formula	symmetry	method	remark	result
S2Sc	I4/mmm, tetragonal	ML-r²SCAN+rVV10	-	modulus of rigidity 40.4 GPa
melt-quenched amorphous In30.3Hf4Zn3.6Ga2O60.1	-	ML-r²SCAN+rVV10	a learned potential made the glass	E 111 GPa